A fitted model's guesses for materials that may not exist

[ML-r²SCAN] Cu₃Ti₂Nb₂O₁₂ in C2/m (remark: without LO-TO splitting): ω_max(Γ) = 826 1/cm